Formula & Space group & Case & Theory & Result \\
\hline
TbV8W3 & P3m1 & - & ML-DFT (r2SCAN) & unscreened Drude plasma energy 2.70 eV \\
SrLaAgSeS2 & No. 63 & - & ML-r2SCAN+rVV10 shifted to the HSE06 gap & refractive index at 589 nm for light polarized along c 2.59 \\
YZr2In3 & No. 123 & - & ML-DFT (r2SCAN) & interband ε2 at 0.75 eV 29.8 \\
SrRuSn2 & No. 11 & - & ML-DFT (r2SCAN) & cohesive energy with SOC 3.89 eV/atom \\
Sr2VO4(1-10) surface & No. 2 & from the bulk band edges & ML-DFT (r2SCAN) & electron affinity 2.00 eV \\
Ca2LaPN4 & Pmn21 & - & ML-DFT (r2SCAN) & wavenumber of the most intense infrared band 750 cm^-1 \\
Ce4AgAu4Se7 & C2/c & - & ML-r2SCAN+rVV10 & elastic stiffness constant C11 93 GPa \\
FrAgF4 & No. 71 & - & ML-r2SCAN shifted to the HSE06 gap & direct optical absorption coefficient α at λ = 589 nm 0.0 per μm \\